Output of a DFT surrogate for real and hypothetical materials.

Formula & Symmetry & Theory & Crystal density [g/cc] \\
\hline
orthorhombic Sr$_4$Ti$_3$O$_{10}$ (strontium titanium oxide) & #64 & ML-r2SCAN meta-GGA & 5.00 \\
In2Zn17 & R-3m & ML-r2SCAN meta-GGA & 7.51 \\
monoclinic Cu$_2$MgSnTe$_3$S & #8 & ML-r2SCANh & 5.21 \\
trigonal Ba$_2$PtGe$_6$ (barium platinum germanide) & #164 & ML-r2SCAN+rVV10 & 6.96 \\